crystal  space group  functional  stiffness matrix element C33 [GPa]
Co3AgAs4  Pm  ML-r2SCAN meta-GGA  200
BaSr2Tl6Si3S12  P-1  ML-r2SCAN+rVV10  50
K3Ca3AlAs4  P6_3mc  ML-r2SCAN+rVV10  55
Sr6Ca2Ni8Sn3Ge  C2/c  ML-r2SCAN meta-GGA  77
CoFeGaO4  P4_122  ML-r2SCAN+U  259
LaScCo2Ge4  Amm2  ML-r2SCAN meta-GGA  177
ZnGa2O(BO3)2  R-3c  ML-r2SCAN meta-GGA  197
Mo5RhIr4  P4/mmm  ML-r2SCAN meta-GGA  536